Estimated by a model fitted to DFT

SiGe, ordered as zinc blende (the real alloy is random), V_Si-Na_i pair / surrogate HSE06 (remark: shallow levels aren't counted) / distance of the -1/-2 level below the conduction band: 0.41 eV
α-quartz SiO2, Al on Si's site next to Ca on Si's site / surrogate HSE06 (remark: shallow levels aren't counted) / charge transition level (+1/0) below the conduction band minimum: 6.67 eV
silicon, interstitial O atom paired with a single Ag atom replacing Si at nearest-neighbour distance / estimated HSE06 (remark: shallow levels aren't counted) / ε(+1/0) measured down from the conduction band edge: 0.84 eV
wurtzite AlN, Ca_Al-Re_Al pair / ML-predicted HSE06 (remark: shallow levels aren't counted) / +2/+1 thermodynamic level below the CBM: 4.67 eV
germanium, Bi on Ge's site next to interstitial Mn / ML-HSE06 (remark: shallow levels aren't counted) / transition level below conduction band (+2/+1): 0.4 eV
2H-WS2 (P63/mmc), Ca_W-Ti_W complex / ML-estimated HSE06 (remark: shallow levels aren't counted) / energy of the 0/-1 transition below the conduction band bottom: 1.31 eV
wurtzite GaN (P63mc), nearest-neighbour pair of N at an interstitial site and the Ag_Ga substitutional defect / ML-estimated HSE06 (remark: shallow levels aren't counted) / transition level below conduction band (+2/+1): 2.84 eV
beta-Ga2O3 (C2/m), complex of the F_i defect and substitutional Sr on the Ga site at nearest-neighbour separation / ML-predicted HSE06 (remark: shallow levels aren't counted) / transition level below conduction band (+1/0): 3.61 eV
monoclinic ZrO2, 1NN complex of Ga occupying one Zr site with a single Be atom replacing Zr / estimated HSE06 (remark: shallow levels aren't counted) / distance of the 0/-1 level below the conduction band: 4.2 eV
c-BN, single F interstitial as a nearest neighbour of one F atom in an interstitial position / ML-estimated HSE06 (remark: shallow levels aren't counted) / CBM-referenced depth of ε(+2/+1): 5.51 eV
θ-Al2O3, nearest-neighbour pair of the C-on-O substitution and one Si atom in place of a host Al atom / estimated HSE06 (remark: shallow levels aren't counted) / distance of the +5/+4 level below the conduction band: 5.57 eV
HfZrO4 (Pc), extra K atom between lattice sites adjacent to substitutional F on the O site, an ordered alloy / ML-HSE06 (remark: shallow levels aren't counted) / transition level below conduction band (+2/0): 0.63 eV
zinc-blende GaAs, Li atom occupying a Ga site beside As substituting for Ga / ML-estimated HSE06 (remark: shallow levels aren't counted) / transition level below conduction band (0/-1): 0.29 eV
zinc-blende GaP, Sr atom occupying a Ga site beside Hf at a Ga site / estimated HSE06 (remark: shallow levels aren't counted) / +1/0 transition level relative to the CBM (downward): 2.22 eV
C (Fd-3m), nearest-neighbor pair of a zirconium atom occupying a carbon site and substitutional beryllium on the carbon sublattice / estimated HSE06 (remark: shallow levels aren't counted) / distance of the +1/0 level below the conduction band: 4.44 eV
sinoite (Si2N2O), nearest-neighbor pair of a vacant N site and Ga on the Si site / estimated HSE06 (remark: shallow levels aren't counted) / charge transition level (+2/0) below the conduction band minimum: 5.72 eV
o-HfO2 (Pca21), Re_Hf-Ti_Hf complex / ML-HSE06 (remark: shallow levels aren't counted) / -6/-7 thermodynamic level below the CBM: 0.09 eV
zinc-blende ZnS, F_i interstitial beside Ti substituting for Zn / surrogate HSE06 (remark: shallow levels aren't counted) / charge transition level (+1/0) below the conduction band minimum: 1.6 eV
4H-SiC, nearest-neighbor pair of Cr replacing a C atom and Be at a Si site / surrogate HSE06 (remark: shallow levels aren't counted) / depth of the 0/-1 level below the CBM: 1.06 eV
hexagonal La2O3, nearest-neighbor pair of an extra, interstitial H atom and Sn replacing a La atom / estimated HSE06 (remark: shallow levels aren't counted) / depth of the +2/0 level below the CBM: 2.25 eV
wurtzite ZnO, Ta on Zn's site next to a vacancy of Zn / ML-estimated HSE06 (remark: shallow levels aren't counted) / charge transition level (+2/+1) below the conduction band minimum: 2.46 eV
tetragonal GeO2, complex of Ga occupying one Ge site and Ti occupying one Ge site at nearest-neighbour separation / ML-HSE06 (remark: shallow levels aren't counted) / depth of the 0/-1 level below the CBM: 3.47 eV
bulk 2H-WSe2, S on Se's site next to Zn on W's site / ML-HSE06 (remark: shallow levels aren't counted) / energy of the -1/-2 transition below the conduction band bottom: 0.72 eV
bixbyite In2O3 (Ia-3), vacancy on the O sublattice with a single Zn atom replacing In as its nearest neighbour / estimated HSE06 (remark: shallow levels aren't counted) / transition level below conduction band (+2/+1): 2.38 eV
2H-MoS2, single N atom replacing S adjacent to the Y_Mo substitutional defect / ML-predicted HSE06 (remark: shallow levels aren't counted) / depth of the -2/-3 level below the CBM: 0.13 eV
Cu2O (Pn-3m), interstitial C next to interstitial Ni / ML-HSE06 (remark: shallow levels aren't counted) / transition level below conduction band (+2/+1): 1.89 eV
hafnon, HfSiO4, Ge replacing a Hf atom paired with a La_Hf substitution / ML-predicted HSE06 (remark: shallow levels aren't counted) / +1/0 thermodynamic level below the CBM: 7.03 eV
beta-Si3N4, Sn occupying one Si site immediately neighbouring Zr on the Si sublattice / ML-HSE06 (remark: shallow levels aren't counted) / transition level below conduction band (0/-2): 1.79 eV
anatase TiO2, substitutional Ta on the Ti site paired with the Ni_i defect at nearest-neighbour distance / surrogate HSE06 (remark: shallow levels aren't counted) / depth of the +3/+2 level below the CBM: 1.35 eV